Task: estimate the ML-G0W0 with spin-orbit coupling result for BeSiBiSb (space group Cc).
Answer: predicted bandgap 0.69 eV

Task: estimate the ML model of an optimally tuned hybrid with spin-orbit coupling result for La3Ce4YO12 (space group C2/m).
Answer: predicted bandgap 2.82 eV

Task: estimate the ML-GW (G₀W₀@r2SCAN) result for tetragonal Cr2 Ga1 K1 Mn1 Se2 Te4 (space group I4/mcm).
Answer: predicted bandgap 0.93 eV

Task: estimate the ML-DFT-HSE06 result for Ca7Ta2N2F18 (space group P-1).
Answer: predicted bandgap 4.55 eV

Q: What does ML-DFT-HSE06 give for cubic Ag2 Ca3 Eu3 Ni8 Sb10 (space group F-43m)?
A: The predicted bandgap is 0.00 eV.

Q: What does ML-DFT-HSE06 give for hexagonal Ag1 S6 Ta3 (space group P63/mcm)?
A: The predicted bandgap is 0.00 eV.

Task: estimate the ML-DFT-HSE06 result for orthorhombic Al1 S3 Te6 V3 Y3 (space group Pmn21).
Answer: predicted bandgap 1.58 eV

Task: estimate the ML-DD-r2SCANH with spin-orbit coupling result for orthorhombic Al1 Ba1 N3 Si1 (space group Pmc21).
Answer: predicted bandgap 4.27 eV

Task: estimate the ML-DFT-HSE06 result for cubic Rb1 Sc1 Se2 (space group P213).
Answer: predicted bandgap 2.86 eV

Task: estimate the ML-DFT-HSE06 result for hexagonal Au3 Nb3 Tl1 (space group P63/m).
Answer: predicted bandgap 0.00 eV

Task: estimate the ML-DFT-HSE06 result for tetragonal Cu2 Se4 Tl2 Zr1 (space group I-42m).
Answer: predicted bandgap 1.93 eV

Q: What does ML-DFT-HSE06 give for monoclinic Al1 F1 O3 Se1 (space group P21/c)?
A: The predicted bandgap is 6.13 eV.